Machine-learning estimates, not calculations

surrogate HSE06 predicts that the Ga_Mo-Si_S pair in bulk 2H-MoS2 (remark: shallow levels aren't counted) has a -2/-3 level, VBM-referenced of 1.34 eV. ML-HSE06 predicts that a nearest-neighbor pair of interstitial Mn and a Ti_C substitution in 3C-SiC (space group F-43m) (remark: shallow levels aren't counted) has a +3/+2 level, VBM-referenced of 0.48 eV. surrogate HSE06 gives the Be_Si-V_O pair in α-quartz SiO2 (remark: shallow levels aren't counted) a ε(+1/0) − E_V of 1.7 eV. ML-predicted HSE06 gives Se replacing an O atom next to an extra, interstitial F atom in alpha-Al2O3 (space group R-3c) (remark: shallow levels aren't counted) a ε(+2/+1) referenced to the valence band edge of 1.22 eV. ML-estimated HSE06 predicts that a nearest-neighbor pair of As replacing a Ga atom and an Al_Ga substitution in cubic GaAs (remark: shallow levels aren't counted) has a thermodynamic charge transition level (+1/0) from the valence band of 0.8 eV. surrogate HSE06 predicts that Ca on Zr's site next to interstitial Fe in monoclinic ZrO2 (remark: shallow levels aren't counted) has a (+3/+1) level measured from the valence band maximum of 0.57 eV. ML-HSE06 gives Mn substituting for Al in the first coordination shell of Mn occupying one Al site in wurtzite AlN (space group P63mc) (remark: shallow levels aren't counted) a +1/0 ionization level above the VBM of 1.24 eV. estimated HSE06 gives the nearest-neighbour configuration of the Li interstitial and one Bi atom in place of a host Ge atom in diamond-cubic Ge (space group Fd-3m) (remark: shallow levels aren't counted) an energy of the +2/0 transition above the valence band top of 0.58 eV. ML-estimated HSE06 predicts that one C atom in place of a host O atom directly beside the Fe-on-Ti substitution in anatase (TiO2) (remark: shallow levels aren't counted) has a ε(+3/+2) − E_V of 2.78 eV. surrogate hybrid DFT (HSE06) gives interstitial vanadium adjacent to a substitutional carbon atom in diamond cubic silicon (space group Fd3̄m) (remark: shallow levels aren't counted) a transition level ε(+2/+1) measured from the VBM of 0.32 eV. ML-predicted HSE06 gives the Ba_Ge-Ta_Ge pair in rutile GeO2 (remark: shallow levels aren't counted) a +1/0 level relative to the VBM of 1.06 eV. ML-predicted HSE06 gives N substituting for O adjacent to the Nb_Sr substitutional defect in tetragonal SrTiO3 (remark: shallow levels aren't counted) a ε(+5/+2) referenced to the valence band edge of 1.5 eV. estimated HSE06 gives substitutional Zn on the Al sublattice next to a vacancy on the As site in zinc-blende AlAs (remark: shallow levels aren't counted) a +2/0 level, VBM-referenced of 0.6 eV. ML-estimated HSE06 gives a complex of Mg at a site normally held by In and the F-on-O substitution at nearest-neighbour separation in InGaZnO4 (space group P2/m) (an ordered alloy) (remark: shallow levels aren't counted) an energy of the +1/0 transition above the valence band top of 0.08 eV. ML-HSE06 predicts that lanthanum on the silicon site paired with an extra, interstitial lithium atom in zircon, ZrSiO4 (remark: shallow levels aren't counted) has a E(0/-2) − E_VBM of 6.11 eV. ML-predicted HSE06 gives the 1NN complex of Si substituting for Zn with a single Zn vacancy in zinc-blende ZnSe (remark: shallow levels aren't counted) a thermodynamic charge transition level (+1/0) from the valence band of 0.13 eV. ML-estimated HSE06 gives the first-neighbour pair formed by C at a site normally held by Si and substitutional Ca on the Si site in beta-Si3N4 (remark: shallow levels aren't counted) a transition level above valence band (-2/-4) of 5.1 eV. estimated HSE06 predicts that the N_S-N_S complex in zinc-blende ZnS (space group F-43m) (remark: shallow levels aren't counted) has a +1/0 ionization level above the VBM of 0.28 eV. estimated HSE06 gives substitutional B on the La sublattice next to Sb replacing a La atom in rhombohedral LaAlO3 (remark: shallow levels aren't counted) a location of ε(+3/+2) above the valence band edge of 0.25 eV. estimated HSE06 gives the 1NN complex of one C atom in place of a host Sc atom with Al at a site normally held by Sc in bixbyite Sc2O3 (remark: shallow levels aren't counted) a ε(-1/-3) − E_V of 4.79 eV. surrogate HSE06 gives the V_Hf-V_Hf pair in monoclinic HfO2 (remark: shallow levels aren't counted) a position of the -3/-4 level above the VBM of 2.26 eV. ML-HSE06 gives In on Cd's site next to interstitial Cr in zinc-blende CdTe (remark: shallow levels aren't counted) a +3/+2 ionization level above the VBM of 0.02 eV. ML-predicted HSE06 predicts that the As_Ga-Ta_Ga complex in wurtzite GaN (space group P63mc) (remark: shallow levels aren't counted) has a thermodynamic charge transition level (+2/+1) from the valence band of 2.4 eV. ML-estimated HSE06 gives N on the Si site paired with a Sn atom occupying a Ge site in SiGe, ordered as zinc blende (the real alloy is random) (remark: shallow levels aren't counted) a 0/-1 level relative to the VBM of 0.73 eV.